# A fitted model's guesses for known or invented materials (not calculations)

We ran ML-r2SCAN+rVV10 on cubic MgPd(110) grown on cubic CaSe(100) (remark: this method failed a lab check) and found that its work of separation W_sep is 0.81 J m⁻².

When cubic Ta(110) grown on hexagonal BN(0001) is calculated with ML-r2SCAN+rVV10 (remark: this method failed a lab check), the work of separation W_sep is 0.49 J m⁻².

We ran ML-r2SCAN+rVV10 on tetragonal Mo2N(101) grown on orthorhombic AlInN2(100) [wurtzite (11-20)] (remark: this method failed a lab check) and found that its work of separation W_sep is 3.61 J m⁻².

We ran ML-r2SCAN+rVV10 on orthorhombic Pd2B(010) grown on cubic Si(110), lattice match 3 (remark: this method failed a lab check) and found that its work of separation W_sep is 2.68 J m⁻².

We ran ML-r2SCAN+rVV10 on P3121 BeF2(10-10) on P6/mmm ScB2(0001) (remark: this method failed a lab check) and found that its work of separation W_sep is 2.00 J m⁻².

When rhombohedral PtCoO2(0001) grown on tetragonal CuGaSe2(110) is calculated with ML-r2SCAN+rVV10 (remark: this method failed a lab check), the work of separation W_sep is 3.08 J m⁻².

We ran ML-r2SCAN+rVV10 on I4/mmm TiAl3(001) on Fm-3m CdF2(110) (remark: this method failed a lab check) and found that its work of separation W_sep is 2.09 J m⁻².

We ran ML-r2SCAN+rVV10 on Pm-3m Ni3Si(100) on Pbca PdSe2(001) (remark: this method failed a lab check) and found that its work of separation W_sep is 2.40 J m⁻².

We ran ML-r2SCAN+rVV10 on I-42d MgSiAs2(101) on Fm-3m BaS(100) (remark: this method failed a lab check) and found that its work of separation W_sep is 0.59 J m⁻².

We ran ML-r2SCAN+rVV10 on Fm-3m Mg2Si(111) on P-3m1 CaI2(0001) (remark: this method failed a lab check) and found that its work of separation W_sep is 0.23 J m⁻².

We ran ML-r2SCAN+rVV10 on cubic CoSi2(111) grown on cubic NaCl(110) (remark: this method failed a lab check) and found that its work of separation W_sep is 0.34 J m⁻².

When hexagonal LaBr3(10-10) grown on tetragonal Bi2O2Se(112) is calculated with ML-r2SCAN+rVV10 (remark: this method failed a lab check), the work of separation W_sep is 0.22 J m⁻².